A machine-learned model estimated all of the following values to approximate the stated functional; they are not calculations or measurements. Some random noise has been added.

For the segregation energy per dopant atom of the a-SiO$_2$/Ge (100) heterointerface hosting the Zn_i defect (remark: an idealized interface; a learned potential made the glass), ML-DFT-r2SCAN yields -2.63 eV.
When interstitial Cr at the a-In$_{0.8}$Nb$_{0.2}$O$_{1.7}$/Si (100) interface (remark: an idealized interface; a learned potential made the glass) is treated with ML-DFT-r2SCAN, the segregation energy (negative when the best interface site is more stable than a site inside the semiconductor) is about -0.5 eV.
We consider one Li atom in an interstitial position located at the Si (110)/Sr$_5$Ge$_3$ (relaxed from COD 8101451) boundary (remark: an idealized interface), for which the ML-DFT-r2SCAN segregation energy (energy change on moving the dopant from inside the semiconductor to its most stable interface site) is about -0.46 eV.
The ML-DFT-r2SCAN segregation energy (negative when the best interface site is more stable than a site inside the semiconductor) for Se occupying one Si site in the interfacial region of Sb/SiGe (110) (remark: an idealized interface) is -1.52 eV.
At the ML-DFT-r2SCAN level, the segregation energy (dopant energy at the best interface site minus that inside the semiconductor) for a substitutional Te atom at the interface of Pb on Si (100) (remark: an idealized interface) is about -2.4 eV.
The value we adopt for the ML-DFT-r2SCAN dopant segregation energy (positive if the dopant prefers the semiconductor interior to every interface site) of one Al atom in place of a host Si atom at the interface of NiAl (CsCl type) on Si (110) (remark: an idealized interface) is -1.2 eV.
